Machine-learned estimates follow: all values approximate what the named method would give, and none is a calculation or measurement. Some random noise has been added.

For the minimum segregation energy (interface minus semiconductor interior, at the most favourable site) for substitutional magnesium on the Si site at the boundary between Si(111) and a film of ScNiSi (remark: an idealized interface), the estimated DFT-r2SCAN value is -1.6 eV.
With estimated r2SCAN+rVV10, the interfacial work of separation (both surfaces relaxed, impurity retained by the one that binds it more strongly) for an overlayer of In(101) on ZrO2(001) (tetragonal zirconia structure) with 0.43 ML of fluorine at the buried interface (remark: this method failed a lab check: a work of adhesion's change between two substrates) is 0.8 J m-2.
For the association energy (neutral pair from neutral constituents, energy cost of separating the pair) of Alᵢ–Cu_Ge in germanium (Ge), estimated DFT-HSE06 yields about 2.6 eV.
With the estimated DFT-r2SCAN functional, the segregation energy (best interface site versus semiconductor bulk, negative values favour pile-up) for substitutional beryllium at the plane of contact between CaGe2 and Si(111) (remark: an idealized interface) works out to -0.1 eV.
Based on estimated DFT-HSE06, the binding energy (positive if they attract) (between neutral defects) for Cl on Ge's site next to Nb on Ge's site in diamond-cubic Ge (Fd-3m) is estimated at 1.8 eV.
Applied to Ti on Hf's site next to interstitial Ti in HfSiO4 (I41/amd), estimated DFT-HSE06 gives the binding energy (positive if they attract) (between neutral defects) as 2.72 eV.
[estimated r2SCAN+rVV10] The work of separation after relaxation for the Nb(110)/ZrO2(101) (tetragonal zirconia structure) boundary decorated with manganese impurities at 1.0e15 cm⁻² (remark: this method failed a lab check: a work of adhesion's change between two substrates) is about 2.37 J m-2.
